Surrogate-model predictions

Compound; Functional; Remark; Result
orthorhombic BiGaO3(001)/cubic KF(100); ML-r2SCAN+rVV10; -; work of separation (WoS) 0.5 J m⁻²
cubic Pd3Sn(111)/trigonal SrMg2Bi2(0001); ML-r2SCAN+rVV10; this method failed a lab check: work of separation; work of separation (WoS) 1.43 J m⁻²
orthorhombic Pd2B(010)/cubic Ge(110); ML-r2SCAN+rVV10; this method failed a lab check: work of separation; work of separation (WoS) 2.4 J m⁻²
cubic BAs(111)B/rhombohedral CuRhO2(10-14); ML-r2SCAN+rVV10; -; work of separation (WoS) 3.08 J m⁻²
P21/m HfTe3(001) on I4/m Ga2Te5(121); ML-r2SCAN+rVV10; this method failed a lab check: work of separation; work of separation (WoS) 0.26 J m⁻²
Pbam Y4C5(010) on P63/mmc Co(10-11); ML-r2SCAN+rVV10; -; work of separation (WoS) 3.27 J m⁻²
NiAl(110) on an AlN(11−20) substrate; ML-r2SCAN+rVV10; this method failed its lab check; interfacial cleavage energy 1.72 J m⁻²
trigonal CaZn2P2(10-11)/hexagonal AlN(10-10); ML-r2SCAN+rVV10; -; work of separation (WoS) 1.22 J m⁻²
Hf(0001) on an YAlO3(010) substrate; ML-r2SCAN+rVV10; this method failed a lab check: a work of adhesion's change between two substrates; interfacial cleavage energy 3.17 J m⁻²
I4/mmm NbPd3(001) on I41md TaP(001); ML-r2SCAN+rVV10; -; work of separation (WoS) 4.9 J m⁻²
hexagonal SrPd5(0001)/cubic Ta(100); ML-r2SCAN+rVV10; -; work of separation (WoS) 4.91 J m⁻²
cubic ZrIr3(110)/tetragonal ZnF2(110); ML-r2SCAN+rVV10; this method failed a lab check: work of separation; work of separation (WoS) 1.69 J m⁻²
rhombohedral Sr3V2O8(01-12)/cubic LiBr(100); ML-r2SCAN+rVV10; -; work of separation (WoS) 0.66 J m⁻²
monoclinic Nb2Se(001)/orthorhombic FeSe2(010); ML-r2SCAN+rVV10; this method failed a lab check: work of separation; work of separation (WoS) 0.82 J m⁻²
TiSi2(010) [Cmcm]/monoclinic Ta6S(10-1); ML-r2SCAN+rVV10; -; work of separation (WoS) 3.79 J m⁻²
cubic CoAl(110)/cubic Cs2TeBr6(111); ML-r2SCAN+rVV10; this method failed a lab check: work of separation; work of separation (WoS) 0.33 J m⁻²
P-3m1 Sb2Te(0001) on Fm-3m CdF2(110); ML-r2SCAN+rVV10; this method failed a lab check: work of separation; work of separation (WoS) 0.46 J m⁻²
cubic TiN(100)/trigonal Ag2F(01-11); ML-r2SCAN+rVV10; -; work of separation (WoS) 2.02 J m⁻²
cubic YZn(110)/hexagonal MgB2(10-11); ML-r2SCAN+rVV10; -; work of separation (WoS) 2.55 J m⁻²
orthorhombic FeAl3Si2(001)/cubic Ta(100); ML-r2SCAN+rVV10; -; work of separation (WoS) 4.09 J m⁻²
cubic NaF(100)/tetragonal TlInSe2(110); ML-r2SCAN+rVV10; -; work of separation (WoS) 0.27 J m⁻²
hexagonal Ti(10-11)/rhombohedral Ti8C5(01-15); ML-r2SCAN+rVV10; -; work of separation (WoS) 4.44 J m⁻²
hexagonal Ti2AlC(0001)/rhombohedral B6P(0001); ML-r2SCAN+rVV10; this method failed a lab check: work of separation; work of separation (WoS) 5.8 J m⁻²
monoclinic Ti8Se3(001)/cubic GaP(110); ML-r2SCAN+rVV10; this method failed a lab check: work of separation; work of separation (WoS) 2.1 J m⁻²
cubic Cu(111)/cubic Li3Sb(110); ML-r2SCAN+rVV10; this method failed a lab check: work of separation; work of separation (WoS) 1.68 J m⁻²
tetragonal Pd4Se(001)/orthorhombic Bi2SiO5(110); ML-r2SCAN+rVV10; this method failed a lab check: work of separation; work of separation (WoS) 1.42 J m⁻²
NiAl(110) on a WO2(100) substrate; ML-r2SCAN+rVV10; this method has passed no lab check, and failed one on pairs that react; interfacial cleavage energy 1.68 J m⁻²
Sn(100) on a Sc2Si2O7(110) substrate; ML-r2SCAN+rVV10; this method failed a lab check: a work of adhesion's change between two substrates; interfacial cleavage energy 0.36 J m⁻²
cubic Al(100)/orthorhombic CaAg(001); ML-r2SCAN+rVV10; -; work of separation (WoS) 1.84 J m⁻²
hexagonal LiPd(10-10)/tetragonal MoO2(100); ML-r2SCAN+rVV10; -; work of separation (WoS) 1.47 J m⁻²
hexagonal Zr(10-11)/monoclinic Pt3Si(10-1); ML-r2SCAN+rVV10; -; work of separation (WoS) 4.66 J m⁻²
hexagonal Hf2S(10-12)/cubic LaTe(100); ML-r2SCAN+rVV10; -; work of separation (WoS) 1.6 J m⁻²